Crystal	Method	Remark	Electron barrier [eV]
1L WSSe (Se side down)/PtTe2	ML-r²SCAN+rVV10 with HSE06 band edges	this method failed a lab check	1.0